compound; symmetry; case; method; remark; result
Rb3Bi2Cl9; P321; O on Cl's site; ML-r²SCAN+rVV10 with HSE06 band edges; further charges may be stable; trap level E_t − E_v (0/1-) 1.15 eV
Rb2Pb2AsP; P3m1, #156; -; ML-r²SCAN+rVV10; -; estimated band-gap energy 0.57 eV
Sr6ZrO8; Fm-3m; Cd on Sr's site, in the growth that favours it most; ML-r²SCAN with HSE06 band edges; further charges may be stable; ΔH_f (E_F = E_VBM + E_g/2) 0.55 eV
PdAu (110) surface; Pm-3m, #221; -; ML-r2SCAN; -; workfunction 5.30 eV
Ac2Sn3Zn; Fmmm, #69; point defect V_{Zn}[0], Zn-rich chemical potentials; ML-r2SCAN; -; defect formation energy 0.57 eV
amorphous As43Sb35Te22; -; -; ML-r²SCAN+rVV10; a learned potential made the glass; energy of formation from the elements 0.10 eV/atom
NiFe2O4(100) [Imma] [spinel (110)]/BAs(100) [F-43m] heterojunction; -; -; ML-r²SCAN+rVV10 with HSE06 band edges; -; barrier height for holes going from NiFe2O4 to BAs -1.40 eV
In0.6875Al0.3125As0.75Sb0.25/In0.125Ga0.875Sb on In0.375Al0.625Sb(001); -; -; ML-HSE06 with spin–orbit coupling; this method failed a lab check; barrier height for holes going from In0.6875Al0.3125As0.75Sb0.25 to In0.125Ga0.875Sb -0.39 eV
Mg6Zr2AlGa3Se24; Cc; -; ML-r²SCAN+rVV10; -; electron effective mass m* 1.14 m_0
In0.375Al0.5625Ga0.0625P–InxAl1−xAs (x = 0.25) heterointerface on a (001) In0.25Al0.75As substrate; -; -; ML-HSE06 with spin–orbit coupling; this method failed a lab check; barrier height for electrons going from In0.375Al0.5625Ga0.0625P to In0.25Al0.75As 0.28 eV
ZrCuSiGe2Te6Pd10; Pmm2, #25; -; ML-r2SCAN; -; formation energy per atom -0.46 eV/atom
SrS(100) [Fm-3m]/SiO2(10-11) [P3_221] heterojunction, fit 2; -; -; ML-r²SCAN+rVV10 with HSE06 band edges; -; barrier height for holes going from SrS to SiO2 2.63 eV
CuSeCN; R3m; neutral Se vacancy, Se-rich; ML-r2SCAN; -; defect formation energy 1.50 eV
Li11(PN4)4; P2_1/m, #11; -; ML-r2SCAN; -; compression modulus 95 GPa
a-GeO2-Y2O3 (molar ratio 96.4:3.6); -; -; ML-r2SCAN; a learned potential made the glass; form. energy -2.19 eV/atom
RaPtH6; R-3m, #166; -; ML-r2SCAN; -; hole eff. mass 0.92 m_0
CaZn(NbO3)2; R-3, #148; -; ML-r2SCAN; -; compression modulus 134 GPa
Hf3CO; R3m, #160; -; ML-r2SCAN; without LO-TO splitting; highest-frequency Γ mode without LO–TO splitting 591 1/cm
MgBe3S4 (001) surface; I-42m, #121; -; ML-RPBE; -; adsorption energy of CH3 calculated with the RPBE functional 1.60 eV
a-As37Se34Ga29; -; -; ML-r²SCAN+rVV10; a learned potential made the glass; energy of formation from the elements -0.31 eV/atom
SrCu9Zn2 (310) surface; I4_1/amd, #141; -; ML-PBEsol; -; workfunction 3.89 eV
B5N2; P2_1/c, #14; -; ML-r2SCAN; -; compression modulus 259 GPa
LiAlSi5WO15; C2/m, #12; -; ML-r²SCAN+U; -; estimated band-gap energy 3.82 eV
CoY2F9; P-3m1; (0001) surface; ML-r2SCAN; -; ionization potential 8.98 eV